Within ML-r²SCAN with HSE06 band edges, the LaIr5/Si(001) contact (remark: this method failed a lab check) is found to have an Ec − EF at the interface of 0.51 eV.
Within ML-r²SCAN with HSE06 band edges, the YPt3/O-terminated diamond(001) contact (remark: this method failed a lab check) is found to have an Ec − EF at the interface of 3.81 eV.
the WP2/c-BN(110) contact was studied in ML-r²SCAN with HSE06 band edges (remark: this method failed a lab check), where its Ec − EF at the interface equals 3.05 eV.
Within ML-r²SCAN with HSE06 band edges, the VB/In2AsP(110) contact (remark: this method failed a lab check) is found to have an Ec − EF at the interface of -0.14 eV.
the La3In/6H-SiC(0001) contact was studied in ML-r²SCAN with HSE06 band edges (remark: this method failed a lab check), where its Ec − EF at the interface equals 0.86 eV.
Within ML-r²SCAN with HSE06 band edges, the VRh/InGaAs2(001) contact (remark: this method failed a lab check) is found to have an Ec − EF at the interface of -0.02 eV.
the ScCu/ZnO(000-1) contact was studied in ML-r²SCAN with HSE06 band edges (remark: this method failed a lab check), where its Ec − EF at the interface equals -0.18 eV.
Within ML-r²SCAN with HSE06 band edges, the VPt/ZnSe(110) contact (remark: this method failed a lab check) is found to have an Ec − EF at the interface of 0.89 eV.
Within ML-r²SCAN with HSE06 band edges, the Cu2As/diamond(001) contact (remark: this method failed a lab check) is found to have an Ec − EF at the interface of 4.45 eV.
the Cr3Ga/β-Ga2O3(100) contact was studied in ML-r²SCAN with HSE06 band edges (remark: this method failed a lab check), where its Ec − EF at the interface equals 0.47 eV.
the PtSi/GaN(0001) contact was studied in ML-r²SCAN with HSE06 band edges (remark: this method failed a lab check), where its Ec − EF at the interface equals 1.06 eV.
the YB12/AlGaSb2(001) contact was studied in ML-r²SCAN with HSE06 band edges (remark: this method failed a lab check), where its Ec − EF at the interface equals 0.46 eV.
Within ML-r²SCAN with HSE06 band edges, the V3Si/c-BN(001) contact (remark: this method failed a lab check) is found to have an Ec − EF at the interface of 3.18 eV.
the ErS/Si(110) contact was studied in ML-r²SCAN with HSE06 band edges (remark: this method failed a lab check; 4f levels left out), where its Ec − EF at the interface equals 0.74 eV.
Within ML-r²SCAN with HSE06 band edges, PdSn on Si(001), with segregated W (remark: this method failed a lab check) is found to have an Ec − EF at the interface of 0.58 eV.
Within ML-r²SCAN with HSE06 band edges, the TaGe2/AlN(0001) contact (remark: this method failed a lab check) is found to have an Ec − EF at the interface of 2.66 eV.
Within ML-r²SCAN with HSE06 band edges, the AuSn/O-terminated diamond(001) contact (remark: this method failed a lab check) is found to have an Ec − EF at the interface of 3.09 eV.
Within ML-r²SCAN with HSE06 band edges, the Ti2Ga/InAs(001) contact (remark: this method failed a lab check) is found to have an Ec − EF at the interface of -0.42 eV.
the VH2/AlGaN2(10-10) contact was studied in ML-r²SCAN with HSE06 band edges (remark: this method failed a lab check), where its Ec − EF at the interface equals 1.63 eV.
the NbAl3/InGaP2(001) contact was studied in ML-r²SCAN with HSE06 band edges (remark: this method failed a lab check), where its Ec − EF at the interface equals 0.64 eV.
the YGe/4H-SiC(000-1) contact was studied in ML-r²SCAN with HSE06 band edges (remark: this method failed a lab check), where its Ec − EF at the interface equals 2.27 eV.
Within ML-r²SCAN with HSE06 band edges, the ErSi/SiGe(110) contact (remark: this method failed a lab check; 4f levels left out) is found to have an Ec − EF at the interface of 0.68 eV.
Within ML-r²SCAN with HSE06 band edges, CoAs on AlGaN2(0001) (remark: this method failed a lab check) is found to have an Ec − EF at the interface of 1.59 eV.
Gd3Si5 on ZnO(0001) was studied in ML-r²SCAN with HSE06 band edges (remark: this method failed a lab check; 4f levels left out), where its Ec − EF at the interface equals -0.68 eV.